Surrogate-model predictions

orthorhombic CdP2 (100) with an orthorhombic perovskite YScO3 (100) overlayer by ML-r2SCAN+rVV10 -> work of separation per unit area 0.9 J m-2
hexagonal ZrNi3 (0001) with a γ-Ni (111) overlayer by ML-r2SCAN+rVV10 -> work of separation per unit area 4.3 J m-2
monoclinic NbAs2 (001) with a hexagonal Hf (10-11) overlayer by ML-r2SCAN+rVV10 -> work of separation per unit area 3.9 J m-2
F-43m CdTe(110) on P-4m2 HgCdTe2(112) [zincblende (110)] by ML-r2SCAN+rVV10 -> work of separation per unit area 0.7 J m-2